Estimated by a model fitted to DFT

1. diamond-cubic Si, interstitial Co diffusion, charge state +2: estimated r2SCAN meta-GGA migration barrier 0.62 eV
2. alpha-Al2O3, Ca_Al–W_Al pair: ML-predicted HSE06 hybrid DFT pairing energy for EF = Ev + Eg/2 (positive = bound) 0.56 eV
3. HfO2 (space group No. 29), S_O–Sc_Hf pair: ML-predicted HSE06 hybrid DFT (remark: shallow levels aren't counted) (7+/5+) thermodynamic transition level above the valence band edge 0.69 eV
4. β-Ga2O3, F_O–Ga_i pair: ML-predicted HSE06 hybrid DFT pairing energy for (F_O–Ga_i)^{4+} from F_O^{+} + Ga_i^{3+} (positive = bound) -1.16 eV
5. zircon-type ZrSiO4, vacancy-mediated I diffusion on the O sublattice, charge state +1: estimated r2SCAN meta-GGA migration barrier 4.05 eV
6. 4H-SiC, P_Si–Cr_i pair: surrogate HSE06 hybrid DFT (remark: shallow levels aren't counted) (2+/+) thermodynamic transition level above the valence band edge 1.71 eV
7. 2H-WS2, Nb_W–Sr_W pair: estimated HSE06 hybrid DFT pairing energy for (Nb_W–Sr_W)^{-} from Nb_W^{-} + Sr_W^{0} (positive = bound) 0.28 eV
8. wurtzite AlN, Sb_Al–Ti_Al pair: ML-predicted HSE06 hybrid DFT pairing energy for neutral defects (positive = bound) 0.6 eV